Surrogate-model predictions for known or invented materials (not calculations)

We ran an ML model of a dielectric-dependent hybrid with spin–orbit coupling on the Sr₀.₅Pb₀.₅HfO₃/LaScO₃ heterojunction, strained to SrHf₀.₅Ti₀.₅O₃ (001) (remark: this method failed a lab check) and found that its conduction band lineup (LaScO₃ measured from Sr₀.₅Pb₀.₅HfO₃) is 1.32 eV.

When the β-Al₁.₂₅In₀.₅Ga₀.₂₅O₃/β-Al₀.₇₅In₀.₅Ga₀.₇₅O₃ heterojunction, strained to β-Ga₂O₃ (2̄01) is calculated with an ML model of a dielectric-dependent hybrid with spin–orbit coupling (remark: this method failed a lab check), the conduction band lineup (β-Al₀.₇₅In₀.₅Ga₀.₇₅O₃ measured from β-Al₁.₂₅In₀.₅Ga₀.₂₅O₃) is -0.43 eV.

We ran an ML model of a dielectric-dependent hybrid with spin–orbit coupling on SrSnO3/LaScO3 on SrTiO3(001) (remark: this method failed a lab check) and found that its conduction band lineup (LaScO₃ measured from SrSnO₃) is 2.37 eV.

We ran an ML model of a dielectric-dependent hybrid with spin–orbit coupling on the K₀.₅Ag₀.₅NbO₃/Ba₀.₅Sr₀.₅HfO₃ heterojunction, strained to PbHf₀.₇₅Ti₀.₂₅O₃ (001) (remark: this method failed a lab check) and found that its conduction band lineup (Ba₀.₅Sr₀.₅HfO₃ measured from K₀.₅Ag₀.₅NbO₃) is 2.60 eV.

When the BaZrO₃/SrSnO₃ heterojunction, strained to Sr₀.₅Ca₀.₅Hf₀.₂₅Sn₀.₇₅O₃ (001) is calculated with an ML model of a dielectric-dependent hybrid with spin–orbit coupling (remark: this method failed a lab check), the conduction band lineup (SrSnO₃ measured from BaZrO₃) is -1.14 eV.

When the PbSnO₃/AgTa₀.₂₅Nb₀.₇₅O₃ heterojunction, strained to LaGaO₃ (001) is calculated with an ML model of a dielectric-dependent hybrid with spin–orbit coupling (remark: this method failed a lab check), the conduction band lineup (AgTa₀.₂₅Nb₀.₇₅O₃ measured from PbSnO₃) is -0.64 eV.

We ran an ML model of a dielectric-dependent hybrid with spin–orbit coupling on the LaScO₃/YInO₃ heterojunction, strained to K₀.₅Ag₀.₅NbO₃ (001) (remark: this method failed a lab check) and found that its conduction band lineup (YInO₃ measured from LaScO₃) is -1.26 eV.

When KNb0.5Sb0.5O3/La0.5Y0.5Al0.25Sc0.75O3 on KNbO3(001) is calculated with an ML model of a dielectric-dependent hybrid with spin–orbit coupling (remark: this method failed a lab check), the conduction band lineup (La₀.₅Y₀.₅Al₀.₂₅Sc₀.₇₅O₃ measured from KNb₀.₅Sb₀.₅O₃) is 2.22 eV.